Q: What does ML-r2SCAN+rVV10 give for ZnBeTe2 (space group Pca21, No. 29)?
A: The electron effective mass m* is 0.47 m₀.

Q: What does ML-r2SCAN+rVV10 give for Nb3SCl7 (space group P3m1, No. 156)?
A: The electron effective mass m* is 3.9 m₀.

Task: estimate the ML-DFT (r2SCAN) result for Ca4TiSn3O12 (space group R-3).
Answer: electron effective mass m* 2.04 m₀

Task: estimate the ML-DFT (r2SCAN) result for Ba2Y4NF19 (space group I-42m, No. 121).
Answer: electron effective mass m* 29 m₀